Learned estimates of DFT results for materials that may not exist:

an ML model of a dielectric-dependent hybrid with spin–orbit coupling run on BaSnO3/SrZr0.5Sn0.5O3 on NdScO3(001) (remark: this method failed a lab check) finished: electron barrier from the first layer into the second = 3.27 eV
an ML model of a dielectric-dependent hybrid with spin–orbit coupling run on junction between β-Al₀.₂₅In₀.₅Ga₁.₂₅O₃ and β-Ga₂O₃, (010) orientation, at the in-plane lattice constant of β-Al₁.₅Ga₀.₅O₃ (remark: this method failed a lab check) finished: electron barrier from the first layer into the second = 0.42 eV
an ML model of a dielectric-dependent hybrid with spin–orbit coupling run on junction between β-Ga₀.₇₅Al₁.₂₅O₃ and β-Al₁.₂₅In₀.₅Ga₀.₂₅O₃, (010) orientation, at the in-plane lattice constant of β-Al₀.₂₅Ga₁.₇₅O₃ (remark: this method failed a lab check) finished: electron barrier from the first layer into the second = -0.96 eV
an ML model of a dielectric-dependent hybrid with spin–orbit coupling run on junction between β-Ga₀.₅Al₁.₅O₃ and β-Al₁.₂₅In₀.₂₅Ga₀.₅O₃, (001) orientation, at the in-plane lattice constant of β-Ga₂O₃ (remark: this method failed a lab check) finished: electron barrier from the first layer into the second = -0.60 eV
an ML model of a dielectric-dependent hybrid with spin–orbit coupling run on PbZr0.5Hf0.5O3/La0.5Y0.5ScO3 on SrZr0.25Ti0.75O3(001) (remark: this method failed a lab check) finished: electron barrier from the first layer into the second = 2.39 eV
an ML model of a dielectric-dependent hybrid with spin–orbit coupling run on NaSbO3/La0.5Y0.5ScO3 on BaSnO3(001) (remark: this method failed a lab check) finished: electron barrier from the first layer into the second = 3.86 eV
an ML model of a dielectric-dependent hybrid with spin–orbit coupling run on junction between β-Al₀.₅In₀.₂₅Ga₁.₂₅O₃ and β-In₀.₂₅Al₀.₇₅GaO₃, (010) orientation, at the in-plane lattice constant of β-AlIn₀.₂₅Ga₀.₇₅O₃ (remark: this method failed a lab check) finished: electron barrier from the first layer into the second = 0.30 eV
an ML model of a dielectric-dependent hybrid with spin–orbit coupling run on junction between Bi₀.₅La₀.₅ScO₃ and Pb₀.₅Sr₀.₅SnO₃, (001) orientation, at the in-plane lattice constant of LaScO₃ (remark: this method failed a lab check) finished: electron barrier from the first layer into the second = -0.88 eV
an ML model of a dielectric-dependent hybrid with spin–orbit coupling run on Y0.5Bi0.5Al0.25In0.75O3/CaHfO3 on La0.5Y0.5Ga0.25Sc0.75O3(001) (remark: this method failed a lab check) finished: electron barrier from the first layer into the second = 1.35 eV
an ML model of a dielectric-dependent hybrid with spin–orbit coupling run on junction between AgTaO₃ and Pb₀.₅Ca₀.₅ZrO₃, (001) orientation, at the in-plane lattice constant of SrTiO₃ (remark: this method failed a lab check) finished: electron barrier from the first layer into the second = 1.62 eV
an ML model of a dielectric-dependent hybrid with spin–orbit coupling run on LaSc0.75In0.25O3/AgTaO3 on SrTiO3(001) (remark: this method failed a lab check) finished: electron barrier from the first layer into the second = -2.70 eV
an ML model of a dielectric-dependent hybrid with spin–orbit coupling run on LaScO3/SrSnO3 on KTa0.5Nb0.5O3(001) (remark: this method failed a lab check) finished: electron barrier from the first layer into the second = -2.46 eV
an ML model of a dielectric-dependent hybrid with spin–orbit coupling run on junction between β-Ga₁.₇₅In₀.₂₅O₃ and β-Al₀.₇₅In₀.₅Ga₀.₇₅O₃, (010) orientation, at the in-plane lattice constant of β-Al₀.₅In₀.₅GaO₃ (remark: this method failed a lab check) finished: electron barrier from the first layer into the second = 0.25 eV
an ML model of a dielectric-dependent hybrid with spin–orbit coupling run on CaTiO3/Ca0.5Pb0.5Hf0.75Ti0.25O3 on LSAT(001) (remark: this method failed a lab check) finished: electron barrier from the first layer into the second = 0.66 eV
an ML model of a dielectric-dependent hybrid with spin–orbit coupling run on junction between β-Al₁.₂₅In₀.₂₅Ga₀.₅O₃ and β-Ga₁.₂₅Al₀.₇₅O₃, (001) orientation, at the in-plane lattice constant of β-Ga₂O₃ (remark: this method failed a lab check) finished: electron barrier from the first layer into the second = -0.03 eV
an ML model of a dielectric-dependent hybrid with spin–orbit coupling run on junction between BaTi₀.₅Hf₀.₅O₃ and NaSb₀.₂₅Nb₀.₇₅O₃, (001) orientation, at the in-plane lattice constant of SrTiO₃ (remark: this method failed a lab check) finished: electron barrier from the first layer into the second = -0.81 eV
an ML model of a dielectric-dependent hybrid with spin–orbit coupling run on junction between β-In₀.₂₅Al₀.₇₅GaO₃ and β-Ga₁.₅In₀.₅O₃, (010) orientation, at the in-plane lattice constant of β-Al₀.₂₅Ga₁.₇₅O₃ (remark: this method failed a lab check) finished: electron barrier from the first layer into the second = -1.04 eV
an ML model of a dielectric-dependent hybrid with spin–orbit coupling run on Sr0.5Pb0.5HfO3/Ba0.5Ca0.5Sn0.75Ti0.25O3 on Y0.5Bi0.5Sc0.25Lu0.75O3(001) (remark: this method failed a lab check) finished: electron barrier from the first layer into the second = -0.64 eV
an ML model of a dielectric-dependent hybrid with spin–orbit coupling run on junction between β-In₀.₅Al₁.₅O₃ and β-Ga₀.₇₅Al₁.₂₅O₃, (010) orientation, at the in-plane lattice constant of β-Al₀.₂₅Ga₁.₇₅O₃ (remark: this method failed a lab check) finished: electron barrier from the first layer into the second = 0.53 eV
an ML model of a dielectric-dependent hybrid with spin–orbit coupling run on junction between YScO₃ and KNb₀.₂₅Ta₀.₇₅O₃, (001) orientation, at the in-plane lattice constant of KTaO₃ (remark: this method failed a lab check) finished: electron barrier from the first layer into the second = -3.08 eV
an ML model of a dielectric-dependent hybrid with spin–orbit coupling run on NaTaO3/YInO3 on Ba0.5Ca0.5TiO3(001) (remark: this method failed a lab check) finished: electron barrier from the first layer into the second = 1.03 eV
an ML model of a dielectric-dependent hybrid with spin–orbit coupling run on β-Al0.5In0.25Ga1.25O3/β-Al0.5In0.5GaO3 on β-Al0.25In0.25Ga1.5O3(010) (remark: this method failed a lab check) finished: electron barrier from the first layer into the second = -0.30 eV
an ML model of a dielectric-dependent hybrid with spin–orbit coupling run on NaSbO3/BiSc0.25Lu0.75O3 on KNbO3(001) (remark: this method failed a lab check) finished: electron barrier from the first layer into the second = 2.39 eV
an ML model of a dielectric-dependent hybrid with spin–orbit coupling run on junction between PbGe₀.₅Hf₀.₅O₃ and YScO₃, (001) orientation, at the in-plane lattice constant of BiScO₃ (remark: this method failed a lab check) finished: electron barrier from the first layer into the second = 2.57 eV